Predictions of a model fitted to DFT for known or invented materials (not calculations)

With ML-r2SCAN with HSE06 band edges, we obtain for a Be interstitial in BeS3Zn2 (Imm2, orthorhombic) (defect formation energy minimized over growth conditions) (remark: further charges may be stable) a defect formation energy E^f for a mid-gap Fermi level of 2.56 eV.
Calculations on substitutional Cs on the Ba site in baria (BaO) (P63/mmc, hexagonal) with an ML model of the study of a defect (r2SCAN, against HSE06's band edges, with one trapped carrier's self-interaction removed) (remark: further charges may be stable) yield a defect formation energy at mid-gap under the most favorable growth conditions of -0.30 eV.
Calculations on a Be interstitial in B2BeO4 (I-4, tetragonal) (defect formation energy minimized over growth conditions) with ML-r2SCAN with HSE06 band edges (remark: further charges may be stable) yield a defect formation energy E^f for a mid-gap Fermi level of 4.03 eV.
Calculations on substitutional As on the S site in S5Sb2Si (Cc, monoclinic) (defect formation energy minimized over growth conditions) with ML-r2SCAN+rVV10 with HSE06 band edges (remark: further charges may be stable) yield a defect formation energy E^f for a mid-gap Fermi level of 0.83 eV.
With ML-r2SCAN with HSE06 band edges, we obtain for Te vacancy in Li6MgTe4 (Cmcm) (in the growth that favours it most) (remark: further charges may be stable) a defect formation energy E^f for a mid-gap Fermi level of 1.30 eV.
With ML-r2SCAN+rVV10 with HSE06 band edges, we obtain for substitutional Ga on the Cd site in ordered Cd0.5Zn0.5S (R3m, rhombohedral) (defect formation energy minimized over growth conditions) (remark: further charges may be stable) a defect formation energy E^f for a mid-gap Fermi level of -0.42 eV.
Calculations on antisite Ca on the Ga sublattice in calcium selenogallate (CaGa2Se4) (Fddd, orthorhombic) (defect formation energy minimized over growth conditions) with ML-r2SCAN with HSE06 band edges (remark: further charges may be stable) yield a defect formation energy E^f for a mid-gap Fermi level of 1.20 eV.
With an ML model of the study of a defect (r2SCAN, against HSE06's band edges, with one trapped carrier's self-interaction removed), we obtain for interstitial H in SrY2O4 (Pnma) (remark: further charges may be stable) a defect formation energy at mid-gap under the most favorable growth conditions of 0.81 eV.
With ML-r2SCAN+rVV10 with HSE06 band edges, we obtain for a P vacancy in CuP10 (P-1, triclinic) (defect formation energy minimized over growth conditions) (remark: further charges may be stable) a defect formation energy E^f for a mid-gap Fermi level of 1.77 eV.
Calculations on substitutional F on the Ge site in Cu2GeSe4Tl2 (Fmm2, orthorhombic) (defect formation energy minimized over growth conditions) with ML-r2SCAN+rVV10 with HSE06 band edges (remark: further charges may be stable) yield a defect formation energy E^f for a mid-gap Fermi level of 1.77 eV.
With ML-r2SCAN with HSE06 band edges, we obtain for a Zn vacancy in K2MnPS7SiZn (P-1, triclinic) (defect formation energy minimized over growth conditions) (remark: further charges may be stable) a defect formation energy E^f for a mid-gap Fermi level of 0.80 eV.
Calculations on N on S's site in LiCd2Zn2AlS6 (P21) with an ML model of the study of a defect (r2SCAN+rVV10, against HSE06's band edges, with one trapped carrier's self-interaction removed) (remark: further charges may be stable) yield a defect formation energy at mid-gap under the most favorable growth conditions of 2.19 eV.